At the ML-r2SCAN+rVV10 level, Y2MgTl9Fe6S16 (Cc) shows a heat capacity per unit mass at constant volume and 298 K of 0.27 J/(g K).